Estimates, from a fitted model

For each compound: ML-estimated bandgap [eV]; ML-estimated formation enthalpy per atom [eV/atom]; ML-estimated highest zone-centre phonon frequency [cm⁻¹]
V<sub>1.8</sub>Sb<sub>0.2</sub>O<sub>3</sub> 0.52, -2.4, 706
La0.4Ca0.6MnO3 1.47, -2.7, 699
monoclinic Cs<sub>2</sub>SI<sub>6</sub> [P2<sub>1</sub>/c] 1.62, -0.74, 258
Mg<sub>2</sub>CaSi<sub>2</sub>As<sub>4</sub> 1.43, -0.64, 442
SmCeS<sub>3</sub> 1.31, -2.4, 300
ZnHI 4.33, -0.37, 1608
Mg<sub>0.75</sub>Zn<sub>0.25</sub>MnO<sub>3</sub> 1.88, -2.3, 685
NdTi<sub>2</sub>BS<sub>7</sub> 1.38, -1.5, 731
NdAl3Pb2O7.94N0.06 4.05, -2.8, 918
Ba<sub>2</sub>LuAsS<sub>6</sub> 2.35, -1.7, 420
K<sub>0.7</sub>Rb<sub>0.3</sub>GeSe<sub>3</sub> 2.05, -0.73, 325
AgNbK2Se4 2.15, -1.0, 308
Pd(BrO<sub>3</sub>)<sub>2</sub> 1.83, -0.12, 876
In<sub>1.92</sub>Al<sub>0.08</sub>Se<sub>3</sub> 1.79, -0.65, 320
CsGa(MnO<sub>3</sub>)<sub>2</sub> 2.01, -2.0, 764
Ta<sub>2</sub>H<sub>6</sub>C<sub>2</sub>Se<sub>2</sub>OF<sub>8</sub> 3.01, -1.7, 2702
LaHSO<sub>5</sub> 7.10, -2.4, 2093
BaY<sub>3</sub>AgS<sub>6</sub> 2.30, -2.1, 340
Cs2LiTbI6 3.98, -1.7, 182
Zn<sub>0.08</sub>Co<sub>0.92</sub>AgO<sub>2.06</sub> 1.41, -0.9, 642
Rb<sub>2</sub>ZnGe<sub>3</sub>S<sub>8</sub> 3.23, -0.9, 464
Li6MgO4 6.78, -2.3, 619
KInCl<sub>4</sub> 4.79, -1.7, 310
Ba3Ti2O5F4 3.60, -3.7, 743